Crystal  Functional  Remark  Electron barrier [eV]
Cu2ZnGeS4 (001) with an Au (110) overlayer  ML-r²SCAN+rVV10 with HSE06 band edges  this method failed a lab check  0.7
Fd-3m YRh2(111) on Fddd Ag2SeO4(001)  ML-r²SCAN+rVV10 with HSE06 band edges  this method failed a lab check  0.1